formula	space group	case	theory	remark	result
amorphous Ge16Te49S35	-	-	ML-r2SCAN+rVV10	a learned potential made the glass	formation energy relative to the pure elements -0.05 eV per atom
orthorhombic Mg3(SO4)2(CrO4)	Cmcm, No. 63	-	ML-r2SCAN meta-GGA	-	bulk modulus B0 78 GPa
tetragonal Sr4Ni3SbAs4	I-42d, No. 122	-	ML-r2SCAN+rVV10	-	heat of formation -0.92 eV per atom
orthorhombic Na2HgSiTe2S2	Fmm2, No. 42	Te vacancy, at the chemical potential limit most favorable to the defect	ML-r2SCAN with HSE06 band edges	further charges may be stable	formation energy (EF = Eg/2) 0.99 eV
rhombohedral RbLaSe2 (10-14)/cubic lithium fluoride (100) interface	-	-	ML-r2SCAN+rVV10 with HSE06 band edges	-	VBM of RbLaSe2 relative to LiF 4.91 eV
Y4Fe4Ni2Ge9Pd6	P1	-	ML-r2SCAN meta-GGA	-	bulk modulus B0 122 GPa
monoclinic PaTa2B3O12(010) surface	C2/c, No. 15	-	ML-r2SCAN meta-GGA	-	valence band maximum below the vacuum level 7.69 eV
beta-boracite (Mg3B7O13Cl)	-	-	ML-r2SCAN meta-GGA	without LO-TO splitting	highest-frequency Γ mode without LO–TO splitting 1248 cm-1
α-In2Se3 monolayer (octahedral indium down) in contact with ruthenium (11-20)	-	-	ML-r2SCAN+rVV10	-	ideal work of separation (unrelaxed) 4.66 J m⁻²
ScPd on H-terminated diamond(001)	-	-	ML-r2SCAN with HSE06 band edges	this method failed a lab check	Schottky barrier to the conduction band 4.37 eV
InAlP (In fraction 0.875)/In0.3125Al0.375Ga0.3125As grown on GaAs(001)	-	-	ML-HSE06 + SOC	this method failed a lab check	VBM of In0.875Al0.125P relative to In0.3125Al0.375Ga0.3125As -0.34 eV
hexagonal Zr3Pt(0001) surface	P6_3/mmc, No. 194	-	ML-r2SCAN meta-GGA	-	work function φ 3.87 eV
Er5Si3/H-terminated diamond (001) contact	-	-	ML-r2SCAN with HSE06 band edges	this method failed a lab check; 4f levels left out	Schottky barrier to the conduction band 3.99 eV
monoclinic Cr2CuW3O8	Cm, No. 8	-	ML-PBEsol+U	-	static dielectric constant ε0 15.0
monoclinic CoRh3O6	C2/m, No. 12	-	ML-r2SCAN+U	without LO-TO splitting	highest-frequency Γ mode without LO–TO splitting 612 cm-1
monoclinic Rb2Ru2Re4Te11	C2/c, No. 15	at 300 kelvin	ML-r2SCAN meta-GGA	-	isotopically pure lattice thermal conductivity 0.82 W m⁻¹ K⁻¹